Surrogate-model predictions

{"compound": "ferroelectric orthorhombic HfO₂", "system": "C(O)–Sn(Hf)", "method": "ML-predicted HSE06", "binding energy for C(O)⁻² + Sn(Hf)⁻² → (C(O)-Sn(Hf))⁻⁴ (positive = bound) [eV]": -0.36}